Estimates for ideal, clean interfaces

ML-predicted r2SCAN+rVV10 run on Fm3̄m RbI (100)/I4̄2d SiO₂ (100) finished: ideal work of separation = 0.72 J m⁻²
ML-predicted r2SCAN+rVV10 run on Immm LiC (101)/P3̄m1 Nd₂O₂Se (011̄1) finished: ideal work of separation = 0.95 J m⁻²
ML-predicted r2SCAN+rVV10 run on P63/mmc BaNiO3(10-10) on Cmc21 Zn2PN3(100) finished: ideal work of separation = 0.96 J m⁻²
ML-predicted r2SCAN+rVV10 run on Ti-terminated Ti₂GaC (0001) (211 MAX structure) with a Na (110) overlayer (remark: this method has passed no lab check, and failed one on pairs that react) finished: ideal work of separation = 1.39 J m⁻²
ML-predicted r2SCAN+rVV10 run on Fd3̄m LaNi₂ (100)/P6₃/mmc BN (0001) (remark: this method failed a lab check: work of separation) finished: ideal work of separation = 0.6 J m⁻²
ML-predicted r2SCAN+rVV10 run on Pm3̄m ScAl₃ (100)/I4̄2d ZnGeAs₂ (100) (remark: this method failed a lab check: work of separation) finished: ideal work of separation = 1.76 J m⁻²
ML-predicted r2SCAN+rVV10 run on P6̄m2 MoC (101̄1)/Pnma NiSi (001) finished: ideal work of separation = 3.75 J m⁻²
ML-predicted r2SCAN+rVV10 run on Ni(111) on LiYF4(112) (scheelite structure) (remark: this method failed a lab check: a work of adhesion's change between two substrates) finished: ideal work of separation = 0.59 J m⁻²
ML-predicted r2SCAN+rVV10 run on Fm3̄m Ag (110)/P4/mbm YB₄ (100) finished: ideal work of separation = 2.33 J m⁻²
ML-predicted r2SCAN+rVV10 run on I4̄2d CuInS₂ (101)/Fm3̄m CrN (100) finished: ideal work of separation = 1.11 J m⁻²
ML-predicted r2SCAN+rVV10 run on I4/mcm Ta₂B (101)/I4/mcm Hf₂Si (001) finished: ideal work of separation = 4.26 J m⁻²
ML-predicted r2SCAN+rVV10 run on P3̄m1 Ta₂C (101̄0)/I4/mmm Ca₄P₂O (001) (remark: this method failed a lab check: work of separation) finished: ideal work of separation = 1.97 J m⁻²